Estimated by a model fitted to DFT

| Crystal | Space group | Case | Method | Result |
|---|---|---|---|---|
| monoclinic ZrO2 | P21/c | W on Zr's site next to Y on Zr's site | surrogate HSE06 hybrid DFT | association energy for W(Zr)^{-1} + Y(Zr)^{-1} → (W(Zr)–Y(Zr))^{-2} (energy released on pairing) -0.12 eV |
| zinc-blende Si0.5Ge0.5 | - | H-Li pair (H(i)–Li(i)), an ordered alloy | estimated HSE06 hybrid DFT | association energy for Fermi energy at mid-gap (energy released on pairing) 0.79 eV |
| beta-gallium oxide | - | Hf-Hf pair (Hf(Ga)–Hf(Ga)) | ML-estimated HSE06 hybrid DFT | association energy for Hf(Ga)^{+1} + Hf(Ga)^{+1} → (Hf(Ga)–Hf(Ga))^{+2} (energy released on pairing) -0.32 eV |
| indium phosphide | - | Be-Ga pair (Be(In)–Ga(P)) | surrogate HSE06 hybrid DFT | association energy for Fermi energy at mid-gap (energy released on pairing) 0.76 eV |